A fitted model's guesses

* monoclinic TiV2Sn4(001) surface (C2/m): ML-DFT (r2SCAN) adsorption energy of H by r2SCAN -0.21 eV